Task: estimate the ML-r2SCAN+rVV10 with HSE06 band edges result for trigonal boria-structured B2O3 (01−11) with a Ru (0001) overlayer.
Answer: n-type SBH 3.37 eV

Q: What does ML-r2SCAN+rVV10 with HSE06 band edges give for berlinite-structured GaPO4 (01−12) with a Ga (010) overlayer?
A: The n-type SBH is 2.38 eV.

Q: What does ML-r2SCAN+rVV10 with HSE06 band edges give for wolframite-structured MgWO4 (010) with a Mo (110) overlayer?
A: The n-type SBH is 0.50 eV.

Task: estimate the ML-r2SCAN+rVV10 with HSE06 band edges result for fluorite-structured CaF2 (111) with a Pt (001) overlayer.
Answer: n-type SBH 4.92 eV

Q: What does ML-r2SCAN+rVV10 with HSE06 band edges give for SiO2 (0001) (quartz type) with a Cu (111) overlayer?
A: The n-type SBH is 2.65 eV.

Q: What does ML-r2SCAN+rVV10 with HSE06 band edges give for Y(0001) on LaAlO3(10−10) (rhombohedral perovskite structure)?
A: The n-type SBH is 1.01 eV.

Task: estimate the ML-r2SCAN+rVV10 with HSE06 band edges result for Cu(001) on MgF2(110) (rutile structure).
Answer: n-type SBH 2.80 eV

Task: estimate the ML-r2SCAN+rVV10 with HSE06 band edges result for Sn(100) on AlF3(01−12) (rhombohedral trifluoride structure).
Answer: n-type SBH 1.61 eV

Task: estimate the ML-r2SCAN+rVV10 with HSE06 band edges result for β-YF3-structured YF3 (111) with a Cu3Au (111) overlayer.
Answer: n-type SBH 4.40 eV

Q: What does ML-r2SCAN+rVV10 with HSE06 band edges give for Ir(001) on ZnO(11−20) (wurtzite structure)?
A: The n-type SBH is 0.37 eV.

Task: estimate the ML-r2SCAN+rVV10 with HSE06 band edges result for Tl(0001) on Sr2TiO4(001) (K2NiF4 structure).
Answer: n-type SBH 0.93 eV

Task: estimate the ML-r2SCAN+rVV10 with HSE06 band edges result for Cu(111) on CaZrO3(001) (orthorhombic perovskite structure).
Answer: n-type SBH 1.91 eV

Q: What does ML-r2SCAN+rVV10 with HSE06 band edges give for spinel-structured ZnAl2O4 (001) with an Au (001) overlayer?
A: The n-type SBH is 2.98 eV.

Task: estimate the ML-r2SCAN+rVV10 with HSE06 band edges result for CoAl(110) on GaN(10−10) (wurtzite structure).
Answer: n-type SBH 1.34 eV

Q: What does ML-r2SCAN+rVV10 with HSE06 band edges give for TiO2-terminated cubic perovskite-structured BaTiO3 (001) with a Ni (111) overlayer?
A: The n-type SBH is 0.14 eV.

Task: estimate the ML-r2SCAN+rVV10 with HSE06 band edges result for fluorite-structured PbF2 (111) with a K (110) overlayer.
Answer: n-type SBH 0.90 eV